Estimated by a model fitted to DFT

With ML-predicted r2SCAN+rVV10, we obtain for hexagonal MnSb(10-10)/tetragonal Ta3B2(100) a work of separation (WoS) of 3 J m-2.
With ML-predicted r2SCAN+rVV10, we obtain for R-3m Pt2Te3(0001) on Im-3m Na(100) a work of separation (WoS) of 0.8 J m-2.
Calculations on hexagonal PbI2(0001)/trigonal La2O2S(0001) with ML-predicted r2SCAN+rVV10 yield a work of separation (WoS) of 0.2 J m-2.
With ML-predicted r2SCAN+rVV10, we obtain for cubic ScSb(100)/hexagonal ScB2(11-20) a work of separation (WoS) of 1.8 J m-2.
With ML-predicted r2SCAN+rVV10, we obtain for trigonal HfS2(0001)/cubic C(111) a work of separation (WoS) of 2.1 J m-2.
With ML-predicted r2SCAN+rVV10, we obtain for Pm-3m CsPbBr3(110) on Pnma LaYO3(100) a work of separation (WoS) of 0.7 J m-2.
With ML-predicted r2SCAN+rVV10, we obtain for tetragonal Hf3Te2(001)/tetragonal BiOI(001) (remark: this method failed a lab check: work of separation) a work of separation (WoS) of 0.3 J m-2.
With ML-predicted r2SCAN+rVV10, we obtain for P-4m2 InGaSb2(100) [zincblende (110)] on Fm-3m LaP(100) a work of separation (WoS) of 0.9 J m-2.
Calculations on orthorhombic ScGe2(021)/α-Ga(001) with ML-predicted r2SCAN+rVV10 yield a work of separation (WoS) of 1.5 J m-2.
Calculations on orthorhombic AuSn4(001)/hexagonal AuSn(0001) with ML-predicted r2SCAN+rVV10 yield a work of separation (WoS) of 1.7 J m-2.
Calculations on the Tl(0001)/MoB(112) interface with ML-predicted r2SCAN+rVV10 (remark: this method has passed no lab check, and failed one on pairs that react) yield an interfacial cleavage energy of 1.6 J m-2.
With ML-predicted r2SCAN+rVV10, we obtain for hexagonal NbB2(11-20)/triclinic HfZrO4(101) [baddeleyite (-101)] (remark: this method failed a lab check: work of separation) a work of separation (WoS) of 2.3 J m-2.